Source of all values: a machine-learned model estimating the named method's output, not calculations or measurements. Some random noise has been added.

Using surrogate DFT-HSE06, we find that the binding energy Eb (neutral defects, positive if bound) for the H–Co complex (H_i–Co_i) in CdTe is 2.2 eV.
System: C on Ge's site next to Co on Ge's site in diamond-cubic Ge (Fd-3m); functional: surrogate DFT-HSE06; Eb for neutral defects (positive means attraction): 0.2 eV.
Checked the surrogate DFT-HSE06 binding energy of the complex (neutral defects, isolated defects minus complex) for the Co-Cu pair ($\mathrm{Co_{Si}}$–$\mathrm{Cu_{Si}}$) in zinc-blende GeSi (#216, an ordered alloy) and got about 0.5 eV.
For a substitutional P atom where Nb5Si3 meets SiGe (100) (remark: an idealized interface), the dopant segregation energy (positive if the dopant prefers the semiconductor interior to every interface site) at the surrogate DFT-r2SCAN level of theory is -1.3 eV.
The surrogate DFT-HSE06 data give the pair binding energy (energy released on pairing) for neutral defects for a S–Sb defect pair (S_O–Sb_Mg) in B1 magnesium monoxide as -0.17 eV.
In surrogate DFT-HSE06, the binding energy Eb (isolated defects minus complex) for neutral pair from neutral constituents associated with a defect pair of substitutional gold and substitutional silver (AuSi–AgSi) in silicon-I is 0.8 eV.
If surrogate DFT-HSE06 is used for a dopant-vacancy complex of composition PGe2V in diamond cubic Si (Fd-3m), the resulting total binding energy (fully separated minus clustered, neutral charge states throughout) is 2.4 eV.
What does surrogate DFT-HSE06 give for the total vacancy-dopant binding energy of a complex of one vacancy and two Se and one N on adjoining lattice sites in diamond-cubic germanium (Fd-3m) (remark: all defects neutral)? 6.21 eV.
The surrogate DFT-r2SCAN value of the best-site segregation energy for the Pt2Si (ThH2 type)/Si (111) heterointerface hosting Te at a site normally held by Si (remark: an idealized interface) is -1.9 eV.
The association energy (positive = bound) for neutral pair from neutral constituents that surrogate DFT-HSE06 assigns to the Li_Ge-As_Ge associate in zinc-blende Si0.5Ge0.5 (ordered alloy phase) is 1.2 eV.
Property: binding energy of the complex (neutral pair from neutral constituents, > 0 is attractive); system: a substitutional boron impurity at the silicon site paired with a hydrogen interstitial in zinc-blende Si0.5Ge0.5 (chemically ordered alloy); surrogate DFT-HSE06 value: 1.9 eV.
Within surrogate DFT-r2SCAN, the film-substrate work of separation (including relaxation, with the impurity remaining on the surface where it is more stable) for a film of Ru (0001) on O-terminated PdCoO2 (0001) with 0.43 ML of Al at the interface (remark: not checked against measurements) comes to 2.9 J/m^2.
If surrogate DFT-r2SCAN is used for a single Ti interstitial at the plane of contact between Er5Si3 (Mn5Si3 type) and Si (111) (remark: an idealized interface), the resulting solute segregation energy (energy with the dopant at its preferred interface site less that with it in the semiconductor) is -1.17 eV.
